Learned estimates of DFT results.

film of W2C(101) on trigonal Pr2O3(0001); ML-r2SCAN+rVV10 (remark: this method failed a lab check); work of separation W_sep 2.17 J/m^2